These calculated values have been blurred a little, so none is exact

* α-Al2O3, O monovacancy directly beside the Si_Al substitutional defect: approximate HSE06 (remark: Si_Al–v_O(-3) can rearrange into a lower defect; Si_Al–v_O can rearrange into a lower defect; some electrons of Si_Al(-3) may be the host's own) binding energy for Si_Al(-3) + v_O(0) → Si_Al–v_O(-3) 3.37 eV
* monoclinic HfO2, Lu occupying one Hf site directly beside N on the O sublattice: approximate HSE06 binding energy in the neutral charge state 1.9 eV